Crystal; Space group; Case; Theory; Remark; Result
anticotunnite Li2O; -; S dopant on an O site, at the chemical potential limit most favorable to the defect; ML-r2SCAN with HSE06 band edges; further charges may be stable; ΔEf(q = -1) with the Fermi energy at the VBM 9.6 eV
YI2F; Pm; -; ML-DD-r2SCANH; -; DD-r2SCANH minimum direct gap minus fundamental gap 0.05 eV
BaMnTeO6; P-31c; -; ML-r2SCAN meta-GGA; -; predicted SOC-corrected minimum direct gap 2.7 eV
CuInAlTe4; P2_1; -; ML-r2SCAN+rVV10; -; bulk modulus 31 GPa
hexagonal GaN(0001)A with a hexagonal Mg(0001) overlayer; -; -; ML-r2SCAN+rVV10 with HSE06 band edges; this method failed a lab check; Schottky barrier height for holes 2.0 eV
MgNi2Si2; I4/mmm; -; ML-r2SCAN meta-GGA; -; interband contribution to ε2 at 1.25 eV 25
SnGe2O3; P3m1; -; ML-r2SCAN+rVV10 shifted to the HSE06 gap; -; optical anisotropy Δn in the long-wavelength limit 0.13
ReBe12 (110); Im-3; -; ML-r2SCAN meta-GGA; -; isotropic surface stress f (tensile positive) 1.3 N/m